Calculated results with some random noise added

When Ar migration by the interstitial mechanism in SiC [F-43m] (3C, charge 0) is calculated with approximate DFT-r2SCAN, the migration barrier in all three dimensions is 1.63 eV.
We ran approximate DFT-HSE06 on interstitial He diffusion in corundum Al2O3 (neutral charge state) and found that its migration barrier in all three dimensions is 2.39 eV.